Rough figures, taken from calculations and perturbed at random

Q: What does approximate HSE06 hybrid DFT give for Ta migration by the interstitial mechanism in GeO2 (P42/mnm) (rutile, charge +3)?
A: The ΔEm ([0 0 1] direction) is 2.63 eV.

Task: estimate the approximate r2SCAN meta-GGA result for diffusion of aluminum-site magnesium via aluminum vacancies in corundum Al₂O₃ (-4 charge state) (remark: 1 of the search's elastic bands or relaxations gave no result, which could hide a lower path; The guest and the vacancy have formal charges of one sign, so they may repel, and be kept together only by the definition).
Answer: migration energy for two-dimensional diffusion in the (0 0 1) plane 2.96 eV